Machine-learning estimates, not calculations

4H-SiC (space group P63mc), pair made of C-site Ba and Si-site Ga (Ba_C–Ga_Si) / surrogate HSE / binding energy of the complex (neutral defects, positive = bound): 2.15 eV
monoclinic ZrO2 (space group P21/c), pair made of interstitial F and an O self-interstitial (F_i–O_i) / ML-estimated HSE / binding energy of the complex (F_i× + O_i• ⇌ (F_i-O_i)•, positive = bound): 1.04 eV
HfO2 (space group Pca21), pair made of O-site N and interstitial Ni (N_O–Ni_i) / surrogate HSE / binding energy of the complex (N_O′ + Ni_i•• ⇌ (N_O-Ni_i)•, positive = bound): 1.23 eV
beta-Ga2O3, pair made of Ga-site Sn and interstitial Be (Sn_Ga–Be_i) / estimated HSE / binding energy of the complex (Sn_Ga• + Be_i× ⇌ (Sn_Ga-Be_i)•, positive = bound): 0.29 eV
CuAu-I ordered InGaAs2 (space group P-4m2), pair made of In-site Mg and In-site Zn (Mg_In–Zn_In), an ordered alloy / ML-HSE / binding energy of the complex (E_F at the VBM, positive = bound): -0.13 eV
α-quartz SiO2 (space group P3221), Ba on Si's site next to interstitial K / ML-predicted HSE / binding energy of the complex (Ba_Si× + K_i• ⇌ (Ba_Si-K_i)•, positive = bound): 1.49 eV
wurtzite GaN (space group P63mc), pair made of Ga-site Ag and N-site As (Ag_Ga–As_N) / ML-HSE / binding energy of the complex (Ag_Ga× + As_N• ⇌ (Ag_Ga-As_N)•, positive = bound): 1.47 eV
zinc-blende GaP, pair made of Ga-site In and P-site S (In_Ga–S_P) / surrogate HSE / binding energy of the complex (In_Ga× + S_P• ⇌ (In_Ga-S_P)•, positive = bound): 0.1 eV
cubic diamond (C), pair made of a Be substitutional and an In substitutional (Be_C–In_C) / surrogate HSE / binding energy of the complex (Be_C× + In_C× ⇌ (Be_C-In_C)×, positive = bound): 6.07 eV
zinc-blende GaAs, pair made of As-site Se and a Ga-site vacancy (Se_As–V_Ga) / estimated HSE / binding energy of the complex (Se_As• + V_Ga′′ ⇌ (Se_As-V_Ga)′, positive = bound): 1.17 eV
rutile GeO2 (space group P42/mnm), Na on Ge's site next to a vacancy of O / ML-predicted HSE / binding energy of the complex (E_F at the VBM, positive = bound): 1 eV
beta-Si3N4, pair made of N-site Te and interstitial H (Te_N–H_i) / surrogate HSE / binding energy of the complex (E_F at the VBM, positive = bound): -0.68 eV
ZnTe (space group F-43m), pair made of Te-site Br and Zn-site Ga (Br_Te–Ga_Zn) / ML-estimated HSE / binding energy of the complex (Br_Te• + Ga_Zn• ⇌ (Br_Te-Ga_Zn)••, positive = bound): -0.21 eV
BN (space group F-43m), Nb on B's site next to Sc on B's site / ML-HSE / binding energy of the complex (neutral defects, positive = bound): 0.58 eV
diamond cubic Si, pair made of a Si vacancy and interstitial Mn (V_Si–Mn_i) / estimated HSE / binding energy of the complex (V_Si× + Mn_i• ⇌ (V_Si-Mn_i)•, positive = bound): 2.51 eV
wurtzite ZnO, pair made of Zn-site Ti and interstitial Cl (Ti_Zn–Cl_i) / estimated HSE / binding energy of the complex (Ti_Zn• + Cl_i• ⇌ (Ti_Zn-Cl_i)••, positive = bound): -0.37 eV